Predictions of a model fitted to DFT for known or invented materials.

crystal & method & remark & electron barrier [eV] \\
\hline
interface between dicobalt boride and SiGe(001) & ML-r2SCAN with HSE06 band edges & this method failed a lab check & 0.7 \\